Estimates, from a fitted model

For each compound: ML-estimated thermal conductivity λ [W/(m K)]; ML-estimated Debye characteristic temperature [kelvins]; ML-estimated shear modulus [gigapascals]
SrGd2Se4, 1.33, 220, 28
Lu2Mg7Si3Se16, 1.09, 252, 24
Ni12Sb4S13, 9.5, 304, 34
Zr0.77Ti0.23CoSb, 11.6, 393, 80
MnGeAs2, 6.8, 268, 28
Na3NbS3.8Se0.2, 1.00, 248, 12
Mg0.4Tm0.001Mo1.599O4, 4.38, 525, 70
TmSbCo, 2.38, 274, 52
NbCu3Se0.7S3.3, 2.88, 285, 27
CaSeBr8, 0.65, 129, 6.0
ZnNiAs2, 15.7, 305, 42
MgTa1.8V0.2O6, 4.35, 522, 100
Ag0.7Na0.3I, 0.215, 103, 5.6
Tl0.45Te0.55, 0.60, 106, 8
RbDy0.98Ho0.02S2 (R-3m), 2.46, 267, 29
Si4Se9, 4.04, 154, 7.2